Estimates for ideal, clean interfaces

When HoTl(110) (Pm3̄m) grown on YCu₅(101̄0) (P6/mmm) is calculated with estimated r2SCAN+rVV10, the separation work is 2.51 J m⁻². We ran estimated r2SCAN+rVV10 on TmTl(110) (Pm3̄m) grown on ZrO₂(210) (Pca2₁) (remark: this method failed a lab check: work of separation) and found that its separation work is 1.89 J m⁻². We ran estimated r2SCAN+rVV10 on InN(101̄0) (P6₃mc) grown on Cu₂CdGeSe₄(001) (I4̄2m) and found that its separation work is 1.06 J m⁻². We ran estimated r2SCAN+rVV10 on Fddd TiGe2(001) on Fm-3m Co2MnSn(111) and found that its separation work is 3.88 J m⁻². When Zr₅Ge₃(101̄0) (P6₃/mcm) grown on Y₂C₃(110) (I4̄3d) is calculated with estimated r2SCAN+rVV10, the separation work is 2.77 J m⁻². When Pm-3m TaIr3(100) on Cmcm NbB(111) is calculated with estimated r2SCAN+rVV10, the separation work is 5.92 J m⁻². We ran estimated r2SCAN+rVV10 on Zn(0001) (P6₃/mmc) grown on Hf(101̄0) (P6₃/mmc) and found that its separation work is 2.87 J m⁻². We ran estimated r2SCAN+rVV10 on BaBr₂(100) (Pnma) grown on SrO(100) (Fm3̄m) and found that its separation work is 0.3 J m⁻². We ran estimated r2SCAN+rVV10 on AgScO₂(0001) (R3̄m) grown on Cu₂ZnSnS₄(100) (I4̄) and found that its separation work is 1.11 J m⁻². When KErTe₂(101̄4) (R3̄m) grown on SrZn₂P₂(101̄1) (P3̄m1) is calculated with estimated r2SCAN+rVV10, the separation work is 0.5 J m⁻². When PaAs(100) (Fm3̄m) grown on CdS(110) (F4̄3m) is calculated with estimated r2SCAN+rVV10 (remark: this method failed a lab check: work of separation), the separation work is 1.17 J m⁻². When P63/mmc Tc(0001) on R-3m Sr3V2O8(01-12) is calculated with estimated r2SCAN+rVV10 (remark: this method failed a lab check: work of separation), the separation work is 1.07 J m⁻². We ran estimated r2SCAN+rVV10 on Fe(110) on TiSi-ended Ti5Si3(10−11) (Mn5Si3 structure) (remark: this method has passed no lab check, and failed one on pairs that react) and found that its ideal work of separation (W_sep) is 3.69 J m⁻². When Ag(111) (Fm3̄m) grown on ZnSe(110) (F4̄3m) is calculated with estimated r2SCAN+rVV10 (remark: this method failed a lab check: work of separation), the separation work is 0.75 J m⁻². We ran estimated r2SCAN+rVV10 on Al(110) (Fm3̄m) grown on CoCr₂O₄(110) (Fd3̄m) (remark: this method failed a lab check: work of separation) and found that its separation work is 2.68 J m⁻². We ran estimated r2SCAN+rVV10 on SrTl(110) (Pm3̄m) grown on ZnSnP₂(101) (I4̄2d) (remark: this method failed a lab check: work of separation) and found that its separation work is 1.36 J m⁻².